Ti2V3Cr (space group R-3m) was studied in ML-r2SCAN, where its E_form equals 0.07 eV atom⁻¹.

V4H10Br3Cl3O2 (space group P1) was studied in ML-r2SCAN+rVV10, where its E_form equals -0.96 eV atom⁻¹.

Within ML-r2SCAN, CrCu4Sn9Te2S3 (space group P1) is found to have an E_form of -0.14 eV atom⁻¹.

Within ML-r2SCAN+rVV10, Hf3NbBS6 (space group C2) is found to have an E_form of -1.53 eV atom⁻¹.